compound & space group & case & functional & remark & result \\
\hline
cubic LaB6(111)/hexagonal Hf5Ge3(10-10) interface & - & - & ML-r2SCAN+rVV10 & this method failed a lab check & W_sep 2.92 J/m² \\
Ti5TaSi6 (titanium tantalum silicide) & C2/m & (31-3) surface & ML-r2SCAN & - & γ_surf 1.61 J/m² \\
Sm/Cd2SeTe(110) contact & - & - & ML-r2SCAN & - & interface energy E_int -2.86 J/m² \\
Be3Hg2Cu2SiTe8 & C2 & - & ML-r2SCAN & - & ion-clamped dielectric constant (r²SCAN) 10.2 \\
KTmIn3Se5 (potassium thulium indium selenide) & P-1 & Br_Se & ML-r2SCAN+rVV10 with HSE06 band edges & further charges may be stable; 4f levels left out & donor level (1+/0) above E_v 1.70 eV \\
Ni3Ge on AlSb(110) & - & - & ML-r2SCAN with HSE06 band edges & this method failed a lab check & barrier height Φ_Bn 0.87 eV \\
NbN/6H-SiC(000-1) contact & - & - & ML-r2SCAN with HSE06 band edges & this method failed a lab check & barrier height Φ_Bn 1.09 eV \\
Na5Mg2AlP4 (sodium magnesium aluminum phosphide) & I-42m & - & ML-r2SCAN & - & compression modulus 41.4 GPa \\
amorphous N78K22 oxynitride with 50% N & - & - & ML-r2SCAN & a learned potential made the glass & static k value 7.06 \\
75.4HfO2·9.3Al2O3·15.3TiO2 glass & - & - & ML-r2SCAN with HSE06's shift & a learned potential made the glass; this method failed a lab check & predicted Tauc optical gap 4.33 eV \\
Zr3Cu4Si2 on O-terminated diamond(001) & - & - & ML-r2SCAN & - & interface energy E_int -4.82 J/m² \\
HgAgPSe4 & Pc & - & ML-r2SCAN & - & static relative permittivity 13.8 \\
Zn2CrN3 (zinc chromium nitride) & Cmc2_1 & (110) surface & ML-r2SCAN & - & workfunction 4.63 eV \\
Ni(001) on Si-ended La2SiO5(010) (X1 oxyorthosilicate structure) & - & - & ML-r2SCAN+rVV10 with HSE06 band edges & - & barrier height Φ_Bn 2.30 eV \\
SbFe6Ge6 & P4_2/mmc & - & ML-PBEsol & - & room-temperature resistivity 86 μΩ-cm \\
C22Te42H36 glass (mass density 2.086 g cm⁻³) & - & - & ML-r2SCAN+rVV10 & a learned potential made the glass & formation energy per atom (E_form) 0.10 eV/atom \\